ML-r²SCAN gives K2NaGaF6 [R-3m] an estimated logarithmic volume derivative of the minimum direct bandgap of -5.51 eV.
ML-r²SCAN gives KCa2Au2NF13 [C2/c] an estimated logarithmic volume derivative of the minimum direct bandgap of 0.18 eV.
ML-r2SCAN+rVV10 gives DyHBr2 [P63/mmc] (remark: 4f levels left out) an estimated logarithmic volume derivative of the minimum direct bandgap of 1.28 eV.
ML-r²SCAN gives Pb2RuSbO6 [Pc] an estimated logarithmic volume derivative of the minimum direct bandgap of 1.14 eV.